Approximate values from a learned model for materials that may not exist

ML-r2SCAN+rVV10 run on Ir4AgTe2Se (P2/m) finished: interband ε2 (2 eV) = 19.6
ML-r2SCAN run on orthorhombic Sc8SiNi3Ag6 (Pmm2) finished: interband ε2 (0.75 eV) = 46.8
ML-r2SCAN run on tetragonal Sc4RuIn3 (P4/mmm) finished: colour CIELAB (L*) = 77.1
ML-r2SCAN+rVV10 run on monoclinic AgO4 (C2/m) finished: permittivity at 633 nm (ε1) = 2.4
ML-r2SCAN run on monoclinic CuP2 (P2_1/c), at 300 K finished: lattice thermal diffusivity = 1.29 mm²/s
ML-r2SCAN run on trigonal YGa3Al8 (P3m1) finished: reflectance (dip in reflectance) = 77.3 %
ML-r2SCAN+U+rVV10 run on rhombohedral CoB3O8 (R-3m) finished: predicted gap slope with log volume = 0.61 eV
ML-r2SCAN shifted to the HSE06 gap run on Ac2PH2Br (P-3m1) finished: predicted onset above band gap = 0.367 eV
ML-HSE06 run on monoclinic SrLa2SO7 (P2_1/c) finished: electronic polarisability = 16.9 Å³ per formula unit
ML-r2SCAN+rVV10 run on CdSbTe2F (P4/nmm) finished: interband ε2 (1 eV) = 30.9
ML-r2SCAN+rVV10 run on Cu3Au(111) on top of MoN-ended MoN(11−20) finished: spacing = 2.11 Å
ML-r2SCAN+rVV10 run on triclinic C6H8Ti2Mo3N6O10 (P-1) finished: hole density of states mass = 6.6 m_e